A fitted model's guesses for real and hypothetical materials

[ML-r2SCAN] orthorhombic Ta4VB6 in No. 65: plasma frequency ωp = 4.59 eV
[ML-r2SCAN] orthorhombic WRu2S in No. 40: plasma frequency ωp = 2.83 eV
[ML-r2SCAN] orthorhombic Sc5Ag6Ga in No. 71: plasma frequency ωp = 3.36 eV
[ML-r2SCAN] tetragonal La4Y4Al2Zn in No. 108: plasma frequency ωp = 1.87 eV
[ML-r2SCAN] trigonal Sb4Pd3Ru2Pt12 in No. 156: plasma frequency ωp = 3.27 eV
[ML-r2SCAN] NbAuBi in R-3m: plasma frequency ωp = 3.29 eV
[ML-r2SCAN] trigonal TiNb3Mn8 in No. 156: plasma frequency ωp = 1.41 eV
[ML-r²SCAN+rVV10] monoclinic GeSbS4 in No. 12: plasma frequency ωp = 2.84 eV
[ML-r2SCAN] Y4Zn3In in R-3m: plasma frequency ωp = 3.43 eV
[ML-r²SCAN, from the Fermi surface] Ta3C2O in Immm: mean plasma frequency = 6.40 eV
[ML-r2SCAN] triclinic Au4Ta2WSb2 in No. 2: plasma frequency ωp = 3.15 eV
[ML-r2SCAN] rhombohedral La2ErZn16Au2 in No. 166: plasma frequency ωp = 3.77 eV
[ML-r2SCAN] orthorhombic SrZn2Fe4Ir10Rh3 in No. 63: plasma frequency ωp = 2.55 eV
[ML-r2SCAN] tetragonal La2AgIn8 in No. 123: plasma frequency ωp = 4.60 eV
[ML-r2SCAN] tetragonal TiHfNb2 in No. 123: plasma frequency ωp = 5.76 eV
[ML-r²SCAN+rVV10] rhombohedral LaCuSbS in No. 166: plasma frequency ωp = 2.96 eV
[ML-r2SCAN] tetragonal BaAu4In3 in No. 123: plasma frequency ωp = 5.33 eV
[ML-r2SCAN] Ac3Ni4Ge4 in Immm: plasma frequency ωp = 3.17 eV
[ML-r2SCAN] Hf3Co2Ga in Cmmm: plasma frequency ωp = 2.97 eV
[ML-r²SCAN+U] NiFe(PO4)2 in P21/m: plasma frequency ωp = 0.96 eV
[ML-r²SCAN, from the Fermi surface] trigonal Ti2AlP in No. 162: mean plasma frequency = 3.10 eV
[ML-r2SCAN] tetragonal Ca3AlIn6Sn6 in No. 81: plasma frequency ωp = 3.75 eV
[ML-r2SCAN] hexagonal ZrPdIn in No. 189: plasma frequency ωp = 2.45 eV
[ML-r2SCAN] orthorhombic Mg5Pt6Zn in No. 65: plasma frequency ωp = 6.70 eV
[ML-r2SCAN] orthorhombic NbZnGaRu2 in No. 25: plasma frequency ωp = 3.16 eV
[ML-r²SCAN+rVV10] triclinic Cu2SnTaTe5 in No. 2: plasma frequency ωp = 1.80 eV
[ML-r²SCAN+rVV10] Ni3IrSe8 in P4/mnc: plasma frequency ωp = 2.50 eV
[ML-r2SCAN] Sr6YMg2Sn6 in I4/m: plasma frequency ωp = 1.58 eV
[ML-r2SCAN] hexagonal BaPd2 in No. 194: plasma frequency ωp = 1.79 eV
[ML-r2SCAN] In5Sc3 in C2/m: plasma frequency ωp = 3.51 eV
[ML-r2SCAN] monoclinic CoRh2Te4 in No. 12: plasma frequency ωp = 2.21 eV
[ML-r2SCAN] orthorhombic Ca2MgAl4CrPd4 in No. 62: plasma frequency ωp = 3.27 eV